| formula | symmetry | functional | C44 [GPa] |
|---|---|---|---|
| Y4GePSe2 | P-6m2 | ML-DFT-r2SCAN | 68.8 |
| Ti6SiTe2 | P-62m | ML-DFT-r2SCAN | 68.1 |
| Ba2Pd2Co2B | C2/m | ML-DFT-r2SCAN | 19.2 |
| Be2GeSiBN5 | C2 | ML-DFT-r2SCAN | 203.4 |
| ZnIn3La4 | Pmm2 | ML-DFT-r2SCAN | 21.2 |
| Zn4Co5V | P4/mmm | ML-DFT-r2SCAN | 117.5 |
| Co4Ca4Ba4S3O9 | C2/m | ML-DFT-r2SCAN | 38.6 |
| Ba7Cu2Si3Ge3Pt8 | P2/m | ML-DFT-r2SCAN | 25.4 |
| Cu3GaIn12Sc2 | Imm2 | ML-DFT-r2SCAN | 21.6 |
| Au4Mg2ScZr | R-3m | ML-DFT-r2SCAN | 31.5 |
| Ga5Y3SiO14 | P3 | ML-DFT-r2SCAN | 33.1 |
| Rb3TeF5 | P4/mbm | ML-DFT-r2SCAN | 10.5 |
| Y6Ru7Ta4 | Im-3m | ML-DFT-r2SCAN | 51.2 |
| GaPdZr | P-6m2 | ML-DFT-r2SCAN | 50.9 |
| K2In2Cu2F11 | P1 | ML-DFT-r2SCAN | 15.4 |
| Ga4SbAs3 | P-43m | ML-r²SCAN+rVV10 | 56.3 |
| cesium metaphosphate | C222_1 | ML-DFT-r2SCAN | 8.7 |
| C6H14Mn2N2O10P2 | P2_1/c | ML-r²SCAN+rVV10 | 17.4 |
| AgCsF6 | Fm-3m | ML-DFT-r2SCAN | 0.8 |
| Sr3GeRuO7 | I4mm | ML-DFT-r2SCAN | 76.2 |
| VHg2Se6 | C2/m | ML-r²SCAN+rVV10 | 12.3 |
| IrScSr3O6 | P1 | ML-r²SCAN+U | 61.2 |
| Zr2CaS2 | P-6 | ML-DFT-r2SCAN | 69.2 |
| Sn3Sr3Ba | R-3m | ML-DFT-r2SCAN | 18.7 |
| MgSc2Ge | Fm-3m | ML-DFT-r2SCAN | 64.1 |
| sodium perchlorate | Cmcm | ML-DFT-r2SCAN | 11.9 |
| Cu3SrTe2 | C2/m | ML-DFT-r2SCAN | 20.1 |
| SrSnCaP2O8 | P-1 | ML-DFT-r2SCAN | 23.9 |
| RhPd5Se12 | C2/m | ML-r²SCAN+rVV10 | 23.7 |
| Sr10Al2Si4Bi8Ir5 | Pm | ML-r²SCAN+rVV10 | 29.5 |
| Hf4MgMnAg6 | P63/mmc | ML-DFT-r2SCAN | 34.8 |
| Li2Mn2Zn10AgAs | Fm-3m | ML-DFT-r2SCAN | 41.8 |